Neural-network predictions for known or invented materials:

Cs6SbAsS8 (space group Cmc21) by ML-HSE06 → estimated bandgap 2.84 eV
SnKBrO2 (space group P21/m) by ML-HSE06 → estimated bandgap 3.73 eV
GdCs2F5 (space group Pnma) by ML-HSE06 → estimated bandgap 8.59 eV
RhNiIO6 (space group P-31c) by ML-HSE06 → estimated bandgap 2.61 eV
In2AgCsTe4 (space group P3121) by ML-HSE06 → estimated bandgap 1.48 eV
LiBePbO4 (space group C2/m) by ML-HSE06 → estimated bandgap 2.15 eV
V4AlTaHf2O18 (space group P42nm) by ML-DD-RSH-CAM with spin-orbit coupling → estimated bandgap 5.16 eV
Fe2Ga2CrP3O12 (space group P-6m2) by ML-HSE06 → estimated bandgap 2.38 eV
Cd2AgTlSe4 (space group I-42m) by ML-HSE06 → estimated bandgap 0.66 eV
Mg5CsH11 (space group P-421m) by ML-HSE06 → estimated bandgap 3.98 eV
ZrPbTl2S4 (space group C2/c) by ML-HSE06 → estimated bandgap 1.43 eV
Ba3RhB3O9 (space group R-3) by ML-HSE06 → estimated bandgap 3.73 eV